Values estimated by a neural network for known or invented materials:

a-Si0.75Ta0.19La0.06OxNy (N/(N+O) = 0.3); ML-r2SCAN (remark: a learned potential made the glass); formation energy per atom: -2.31 eV per atom